Estimates, from a fitted model

Columns: ML-estimated room-temperature thermal conductivity [W/(m K)]; ML-estimated shear modulus [GPa]; ML-estimated Debye temperature Θ_D [K]
Ba0.4La0.6B6, 49.7 150 800
Tb3NO3, 2.97 76 395
FeCoSb (F-43m, No. 216), 18.7 59 335
TiSn3PdRh, 4.76 50 265
Ag3GeP7, 1.56 37 321
In2SeS2, 1.70 16 198
Gd3Mo(IO2)3, 1.52 26 225
Rb3AlP2, 1.06 9 181
Ti0.94Ge0.06S3 (P21/m), 2.96 26 330
DyNiO, 14.3 59 337
Re6Te3As10, 4.23 46 239
Cd0.1Mn0.9Te (F-43m, No. 216), 1.90 15 177
Na0.95Ag0.05Cl (Fm-3m), 3.03 14 300
RbSc(TeO4)2, 2.99 31 324
LaSrAgP2, 1.92 36 283
As3InRb6, 0.64 7.7 145